Output of a DFT surrogate for materials that may not exist.

ML-r2SCAN run on C22H40N2O4 (space group P-1), (11-1) surface finished: E_surf = 0.1 J m-2
ML-r2SCAN run on Ti4RuO10 (space group P4_2/mnm), (1 1 0) facet finished: E_surf = 0.9 J m-2